Estimates for ideal, clean interfaces

We ran ML-r2SCAN+rVV10 on R-3m PtCoO2(0001) on Pnma PbBr2(100) (remark: this method failed a lab check: work of separation) and found that its interfacial work of separation is 1.68 J m⁻². We ran ML-r2SCAN+rVV10 on Na(110) on ScN(001) (rock salt structure) (remark: this method failed its lab check) and found that its interfacial work of separation is 0.53 J m⁻². When a film of Pt3Ge (211) [I4/mcm] on SrMg2Bi2 (0001) [P-3m1] is calculated with ML-r2SCAN+rVV10 (remark: this method failed a lab check: work of separation), the interfacial work of separation is 1.95 J m⁻². When a film of WC (10-11) [P-6m2] on KLaS2 (10-11) [R-3m] is calculated with ML-r2SCAN+rVV10 (remark: this method failed a lab check: work of separation), the interfacial work of separation is 1.17 J m⁻². When a film of Ba2Nb5O9 (001) [P4/mmm] on ScPt3 (110) [Pm-3m] is calculated with ML-r2SCAN+rVV10, the interfacial work of separation is 2.04 J m⁻². When a film of Sc2C (01-11) [P-3m1] on Hf2Ge (112) [I4/mcm] is calculated with ML-r2SCAN+rVV10, the interfacial work of separation is 2.4 J m⁻². We ran ML-r2SCAN+rVV10 on a film of Pd (111) [Fm-3m] on NiF2 (101) [P42/mnm] (remark: this method failed a lab check: work of separation) and found that its interfacial work of separation is 0.91 J m⁻². When R-3m Al4C3(0001) on Ibam SiSe2(100) is calculated with ML-r2SCAN+rVV10, the interfacial work of separation is 0.3 J m⁻². When I41/amd Sn(101) on I4/mmm Bi2O2Se(112) is calculated with ML-r2SCAN+rVV10 (remark: this method failed a lab check: work of separation), the interfacial work of separation is 0.66 J m⁻². We ran ML-r2SCAN+rVV10 on a film of Sn (110) [I41/amd] on Rh2S3 (001) [Pbcn] (remark: this method failed a lab check: work of separation) and found that its interfacial work of separation is 1.67 J m⁻². We ran ML-r2SCAN+rVV10 on a film of InP (100) [F-43m] on BaTiO3 (100) [Amm2] and found that its interfacial work of separation is 1.23 J m⁻². We ran ML-r2SCAN+rVV10 on I4/mmm In(001) on R-3m TlBiS2(10-11) (remark: this method failed a lab check: work of separation) and found that its interfacial work of separation is 0.62 J m⁻². When Im-3m V(100) on P4/mbm V3B2(100) is calculated with ML-r2SCAN+rVV10, the interfacial work of separation is 5.72 J m⁻². We ran ML-r2SCAN+rVV10 on Pnma NiGe(101) on Cmc21 Cs2Se3(110) (remark: this method failed a lab check: work of separation) and found that its interfacial work of separation is 0.91 J m⁻². When Fd-3m SrPd2(100) on I4/mcm RbN3(001) is calculated with ML-r2SCAN+rVV10 (remark: this method failed a lab check: work of separation), the interfacial work of separation is 0.68 J m⁻². When P63/mmc Ti3Al(0001) on P-3m1 HfS2(0001) is calculated with ML-r2SCAN+rVV10 (remark: this method failed a lab check: work of separation), the interfacial work of separation is 1.78 J m⁻². We ran ML-r2SCAN+rVV10 on a film of VP (10-10) [P63/mmc] on Ta2C (01-11) [P-3m1] and found that its interfacial work of separation is 2.91 J m⁻². We ran ML-r2SCAN+rVV10 on I41/amd ZrSiO4(110) on Fm-3m NaI(100) and found that its interfacial work of separation is 0.32 J m⁻². When P4/mmm NbIr(110) on P63/mmc La(0001) is calculated with ML-r2SCAN+rVV10, the interfacial work of separation is 3.13 J m⁻². We ran ML-r2SCAN+rVV10 on a film of MgAu (100) [Pm-3m] on Ni2B (211) [I4/mcm] and found that its interfacial work of separation is 3.15 J m⁻². When a film of Y2C (0001) [R-3m] on PdHg (101) [P4/mmm] is calculated with ML-r2SCAN+rVV10, the interfacial work of separation is 2.79 J m⁻². We ran ML-r2SCAN+rVV10 on a film of FePt (101) [P4/mmm] on BP (100) [F-43m] (remark: this method failed a lab check: work of separation) and found that its interfacial work of separation is 3.2 J m⁻². We ran ML-r2SCAN+rVV10 on a film of Li (110) [Im-3m] on Cu6Sn5 (001) [C2/c] and found that its interfacial work of separation is 1.99 J m⁻². We ran ML-r2SCAN+rVV10 on a film of TaGe2 (0001) [P6222] on In2Ge2O7 (010) [C2/m] (remark: this method failed a lab check: work of separation) and found that its interfacial work of separation is 1.92 J m⁻².